Estimated by a model fitted to DFT

According to ML-estimated HSE06, interstitial N with charge +1 in In2O3 (Ia-3) (bixbyite) has a migration barrier of 2.04 eV.
At the estimated r2SCAN level, interstitial Cd in the 0 charge state in Sc2O3 (Ia-3) (bixbyite) shows a migration barrier of 0.89 eV.
At the ML-predicted r2SCAN level, mobile interstitial Hf in the 0 charge state in orthorhombic Si2N2O shows a diffusion barrier of 1.05 eV.
According to ML-estimated HSE06, interstitial Pd with charge 0 in TiO2 (anatase) has a rate-limiting migration barrier of 0.8 eV.
According to ML-estimated HSE06, the -1 state of La on the Zn site paired with a Zn vacancy in zinc-blende ZnSe has a migration energy of 1.84 eV.
According to ML-predicted r2SCAN, substitutional Cr on the Co sublattice diffusing with a Co vacancy in CoSi2 (fluorite-type) has an activation energy for migration of 2.52 eV.
At the ML-estimated HSE06 level, Si atom at an interstitial site [+2] in C (diamond-cubic) shows a hopping barrier for long-range diffusion of 3.55 eV.
According to ML-r2SCAN, interstitial Ta [+4] in GaN (wurtzite) has a migration barrier of 1.62 eV.
At the ML-r2SCAN level, Al migration by the interstitial mechanism in GeO2 (P42/mnm) (rutile, charge +1) shows an activation energy for migration of 1.56 eV.
According to ML-estimated HSE06, interstitial vanadium diffusion in zinc-blende cadmium telluride (F-43m) (neutral) has a migration barrier of 0.82 eV.
At the ML-estimated r2SCAN level, the +2 state of interstitially diffusing S in WSe2 (P63/mmc) (bulk 2H) shows a migration barrier of 1.22 eV.
At the ML-estimated r²SCAN level, vanadium migration by the interstitial mechanism in ZnTe (F-43m) (zinc-blende, charge 0) shows a migration barrier of 0.97 eV.
According to surrogate r2SCAN, In migration by the interstitial mechanism in ZrSiO4 (I41/amd) (zircon-type, charge +1) has a migration barrier of 0.17 eV.
According to estimated r2SCAN, interstitially diffusing As in charge state +3 in tetragonal SrTiO3 has a kinetic barrier to long-range diffusion of 1.1 eV.
At the estimated r2SCAN level, Pt-site Sn with an adjacent Pt vacancy in Pt (Fm-3m) (fcc) shows a diffusion barrier of 1.39 eV.
At the surrogate r2SCAN level, Ta(i) in charge state +1 in GaSb (zinc-blende) shows a migration barrier of 1.37 eV.
At the ML-r2SCAN level, Zn_C + V_C complex in TaC (Fm-3m) (rock-salt) shows a kinetic barrier to long-range diffusion of 4.04 eV.
At the surrogate HSE06 level, Pd_i(+1) in MgO (rock-salt) shows a diffusion barrier of 0.51 eV.
According to ML-predicted r2SCAN, diffusing Sn interstitials carrying total charge +2 in Cu2O (cuprite) has an activation energy for migration of 0.82 eV.
According to ML-HSE06, the W interstitial, q = +6 in BeO (P63mc) (wurtzite) has a rate-limiting migration barrier of 3.8 eV.
At the surrogate r2SCAN level, Sb(i) [0] in silicon shows a migration energy of 0.83 eV.
At the surrogate HSE06 level, Ta on interstitial sites in the +3 charge state in monoclinic ZrO2 shows a migration enthalpy of 2.49 eV.
According to ML-HSE06, Hf migration by the interstitial mechanism in YF3 (Pnma) (orthorhombic, charge +4) has a rate-limiting migration barrier of 2.4 eV.
At the ML-predicted HSE06 level, migration of interstitial F in ZnS (F-43m) (zinc-blende, charge +1) shows a migration barrier of 1.81 eV.
At the ML-estimated r2SCAN level, the Te_As–V_As complex with charge -4 in GaAs (F-43m) (zinc-blende) shows a long-range migration barrier of 3.26 eV.
At the ML-estimated r2SCAN level, interstitial F diffusion in Al2O3 (C2/m) (θ-phase, charge +1) shows a kinetic barrier to long-range diffusion of 1.39 eV.
According to ML-estimated HSE06, the Cl_F–V_F complex in charge state +3 in CaF2 (fluorite-type) has a diffusion barrier of 1.9 eV.
According to ML-estimated r2SCAN, Nb migration by the interstitial mechanism in WS2 (P63/mmc) (bulk 2H, charge +2) has a rate-limiting migration barrier of 1.66 eV.
According to ML-estimated r2SCAN, Sr_Si–V_Si pair in charge state +2 in SiC (F-43m) (3C) has a hopping barrier for long-range diffusion of 5.33 eV.
According to estimated r2SCAN, interstitial Mn diffusion in HfO2 (P21/c) (monoclinic, charge +4) has a rate-limiting migration barrier of 2.61 eV.
According to estimated r2SCAN, Au_i in the +3 charge state in La2O3 (hexagonal) has a hopping barrier for long-range diffusion of 1.45 eV.
According to ML-predicted HSE06, migration of interstitial tungsten in SnO (P4/nmm) (tetragonal, charge +2) has a migration energy of 1.28 eV.